# Properties predicted by machine learning for possibly hypothetical materials (not calculations)

## Ga2Al2As2O9 (space group Pbam), Er on As's site
ML-r²SCAN with HSE06 band edges results
remark: further charges may be stable; 4f levels left out
(+1/0) donor level above the valence band: 0.8 eV

## PbBiO5N (space group No. 8), Hg on the O site
ML-r²SCAN with HSE06 band edges results
remark: further charges may be stable
(+1/0) donor level above the valence band: 2.0 eV

## CrScO3 (space group No. 1), O monovacancy
ML-r²SCAN with HSE06 band edges results
remark: further charges may be stable
(+1/0) donor level above the valence band: 2.4 eV

## Na27Be2Nb3O23 (space group R3), Cl on O's site
ML-r²SCAN with HSE06 band edges results
remark: further charges may be stable
(+1/0) donor level above the valence band: 3.6 eV

## ZnCaSrP2 (space group No. 36), vanadium on the Sr site
ML-r²SCAN with HSE06 band edges results
remark: further charges may be stable
(+1/0) donor level above the valence band: 0.4 eV

## SnZnCuAgTe4 (space group No. 82), Mg on the Cu site
ML-HSE06 results
remark: further charges may be stable
(+1/0) donor level above the valence band: 0.4 eV

## Zn2P2S6 (space group No. 148), P-on-S antisite
ML-r²SCAN+rVV10 with HSE06 band edges results
remark: further charges may be stable
(+1/0) donor level above the valence band: 0.8 eV

## Cd2HgMgSe4 (space group No. 121), Br on the Se site
ML-HSE06 results
remark: further charges may be stable
(+1/0) donor level above the valence band: 1.6 eV

## Ga2SiO5 (space group No. 2), O monovacancy
ML-HSE06 results
remark: further charges may be stable
(+1/0) donor level above the valence band: 3.3 eV

## ScRbO2 (space group No. 166), F on the O site
ML-r²SCAN with HSE06 band edges results
remark: further charges may be stable
(+1/0) donor level above the valence band: 5.0 eV

## NbCu3Se2S2 (space group No. 35), Cd on the Cu site
ML-HSE06 results
remark: further charges may be stable
(+1/0) donor level above the valence band: 1.6 eV

## SrZn3C4O12 (space group No. 155), F on the O site
ML-r²SCAN with HSE06 band edges results
remark: further charges may be stable
(+1/0) donor level above the valence band: 3.7 eV

## MgSe (space group No. 186), H interstitial defect
ML-r²SCAN+rVV10 with HSE06 band edges results
remark: further charges may be stable
(+1/0) donor level above the valence band: 2.0 eV

## La2O3 (space group No. 206), Co on the La site
ML-r²SCAN with HSE06 band edges results
remark: further charges may be stable
(+1/0) donor level above the valence band: 1.5 eV

## AlZnAsO (space group No. 160), vanadium on the Al site
ML-HSE06 results
remark: further charges may be stable
(+1/0) donor level above the valence band: 0.2 eV

## Al2CuAuO4 (space group No. 187), Al-on-Cu antisite
ML-DD-RSH-CAM results
remark: further charges may be stable
(+1/0) donor level above the valence band: 1.9 eV